ML estimates for possibly hypothetical materials

Q: What does ML-r²SCAN give for glassy BiNbSiOx (Bi:Nb:Si = 48:30:22) (remark: a learned potential made the glass)?
A: The static relative permittivity is 21.2.